Learned estimates of DFT results for known or invented materials.

Crystal  Space group  System  Method  Remark  Result
a-Ge0.41Sb0.15Te0.44  -  -  ML-r²SCAN+D3  a learned potential made the glass  ΔE_form 0.07 eV/atom
GaAs/Hg0.0625Cd0.9375S0.75Se0.25 grown on Ge(110)  -  -  ML-HSE06+SOC  this method failed a lab check  conduction band offset Ec(second layer) − Ec(first layer) -0.60 eV
TiPdCl6  Fdd2, no. 43  -  ML-r2SCAN  without LO-TO splitting  maximum zone-center phonon frequency (no LO-TO splitting) 396 1/cm
cubic ZnS(110)/RbErS2(10-11) junction, fit 2  -  -  ML-r²SCAN+rVV10 with HSE06 band edges  4f levels left out  valence band offset Ev(film) − Ev(substrate) -0.30 eV
Zn2CaO3(010) slab  Imm2, no. 44  from the bulk band edges  ML-r2SCAN  -  E_vac − E_VBM 5.17 eV
Ca8Ge7SiO24  P-1  temperature: 300  ML-r2SCAN  -  isotropic average of the lattice thermal conductivity tensor at 300 K without isotopic disorder (phonon Boltzmann equation, r2SCAN meta-GGA) 5.7 W/mK
Ge2In12Pt7  P-6, no. 174  neutral vacancy on the In sublattice, indium-rich environment  ML-r2SCAN  -  formation energy E_f 1.17 eV
SnAl3  Pm-3m, no. 221  -  ML-PBEsol  -  bulk resistivity at room temperature 5.8 μΩ cm
In0.125Ga0.875As0.25P0.75/InAs grown on Al0.8125Ga0.1875As(001)  -  -  ML-HSE06+SOC  this method failed a lab check  conduction band offset Ec(second layer) − Ec(first layer) -0.82 eV
amorphous Ta57Ga39Mo4 oxide  -  -  ML-r²SCAN with HSE06's shift  a learned potential made the glass; this method failed a lab check  estimated Tauc band gap 4.57 eV
KNbO3/PbTiO3 grown on LaAl0.75Sc0.25O3(001)  -  -  an ML model of a dielectric-dependent hybrid+SOC  this method failed a lab check  conduction band offset Ec(second layer) − Ec(first layer) 0.59 eV
Be2PtCa2P3  P-31m, no. 162  -  ML-HSE06  -  estimated Eg 0.00 eV
C16H14Ir2CoO5  P-1, no. 2  -  ML-r²SCAN+rVV10  -  ΔEf -0.22 eV/atom
TlHgRhF6  P312  -  ML-r2SCAN  -  ΔEf -1.78 eV/atom
Hf12Se4S2O3  C2/m  (101) surface  ML-r2SCAN  -  E_surf 1.15 J/m^2
Cd4As3Zn  Pm, no. 6  -  ML-r2SCAN  -  estimated Eg 0.00 eV